# Properties predicted by machine learning for real and hypothetical materials (not simulated directly)

Cl1 Eu1 O3 Se1 (Pnma, #62) by ML-r²SCAN and HSE06 => static permittivity 9.0
Ca2 P2 Sr1 (P-3m1, #164) by ML-r²SCAN and r²SCAN+rVV10 => static permittivity 12.9
Al1 La3 Te6 (Cmc2_1, #36) by ML-r²SCAN+rVV10 => static permittivity 14.0
Ni1 O32 W8 Zn15 (P1, #1) by ML-r²SCAN+U, with HSE06's ε∞ => static permittivity 16.2
Hf1 O6 Sn1 Sr2 (I4/m, #87) by ML-r²SCAN => static permittivity 21.5
Be1 Cs2 S4 Si1 (Pc, #7) by ML-r²SCAN+rVV10 => static permittivity 7.2
Ga3 H4 K4 Mn1 O12 (P1, #1) by ML-r²SCAN => static permittivity 7.3
Cr1 Mn5 O6 (P4_2/mmc, #131) by ML-r²SCAN+U, with HSE06's ε∞ => static permittivity 10.1
Mg3 O8 Ta2 (C2/m, #12) by ML-r²SCAN => static permittivity 8.9
KRu(SO4)2·H2O (P21/m) by ML-r²SCAN+U and HSE06 => static permittivity 6.18
Ca1 Mn1 S6 Si2 (C2/c, #15) by ML-r²SCAN+U, with HSE06's ε∞ => static permittivity 10.6
As1 Au4 Ca2 F30 Na1 (P2_1/c, #14) by ML-r²SCAN => static permittivity 4.54
Be18 Cr1 Fe3 O24 (P-31m, #162) by ML-r²SCAN+U, with HSE06's ε∞ => static permittivity 8.7
SrCd7Po8 (F-43m) by ML-HSEsol => static permittivity 12.0
Ge1 Te4 Y2 (C2/m, #12) by ML-r²SCAN and r²SCAN+rVV10 => static permittivity 46.5
Co1 Cs2 O3 (F222, #22) by ML-PBEsol+U => static permittivity 11.6